Surrogate-model predictions

| crystal | symmetry | case | functional | remark | result |
|---|---|---|---|---|---|
| β-Ga2O3 | - | 1NN complex of Mo occupying one Ga site with N substituting for O | ML-predicted HSE06 | - | pair binding energy at total charge +4 -0.82 eV |
| anatase TiO2 | I41/amd | Nb substituting for Ti directly beside Sn occupying one Ti site | ML-estimated HSE06 | - | equilibrium binding energy at the host's own trapped hole's level -0.02 eV |
| silicon | - | complex of a single As atom replacing Si and the La-on-Si substitution at nearest-neighbour separation | surrogate HSE06 | - | binding energy of the neutral pair 1.48 eV |
| InGaZnO4 | P2/m | As migration by the interstitial mechanism, ordered crystalline, charge +1 | ML-estimated HSE06 | - | migration barrier 0.92 eV |
| Cu2O | Pn-3m | aluminum substituting for copper paired with chlorine at an oxygen site | surrogate HSE06 | - | Fermi-level-dependent binding energy at the conduction band's bottom -0.72 eV |
| polar orthorhombic HfO2 | Pca21 | Hf on O's site next to Si on Hf's site | estimated HSE06 | - | binding energy associated with Hf_O(+6) + Si_Hf(0) → Hf_O–Si_Hf(+6) 2.5 eV |
| wurtzite AlN | - | complex of Sc substituting for Al and Y at an Al site | ML-HSE06 | - | neutral binding energy -0.06 eV |
| α-Al2O3 | - | 1NN complex of Zr occupying one Al site with one Sc atom in place of a host Al atom | ML-estimated HSE06 | - | binding energy (positive if they attract) (Sc_Al(0) + Zr_Al(-1) → Sc_Al–Zr_Al(-1)) 1.01 eV |
| zinc-blende SiGe | - | substitutional Co on the Ge sublattice next to an extra, interstitial H atom, an ordered alloy | ML-HSE06 | - | complex binding energy for total charge +1 0.61 eV |
| YF3 | - | interstitial B in the -1 charge state, orthorhombic | estimated r2SCAN | - | migration barrier 1.05 eV |
| fcc Ag | - | Cr_Ag bound to a nearest-neighbour Ag vacancy | ML-estimated r2SCAN | - | migration enthalpy 0.63 eV |
| AlAs | F-43m | Ni migration by the interstitial mechanism, zinc-blende, charge +2 | ML-predicted HSE06 | - | kinetic barrier to long-range diffusion 0.72 eV |
| zinc-blende InP | F-43m | nearest-neighbour pair of substitutional Al on the In site and the Cu interstitial | ML-estimated HSE06 | - | fixed-charge binding energy for Al_In(0) + Cu_i(+1) → Al_In–Cu_i(+1) 0.06 eV |
| TiN | Fm-3m | Mo migration by the vacancy mechanism, rock-salt, on N's site, paired with a vacancy of N | ML-estimated r2SCAN | - | rate-limiting migration barrier 3.71 eV |
| α-quartz SiO2 | - | As on the Si sublattice as a nearest neighbour of B substituting for Si | ML-HSE06 | shallow levels aren't counted | E_C − ε(+1/0) 7.05 eV |
| rhombohedral LaAlO3 | - | Si_Al substitutional defect directly beside the Cr interstitial | estimated HSE06 | shallow levels aren't counted | +5/+4 level, VBM-referenced 0.54 eV |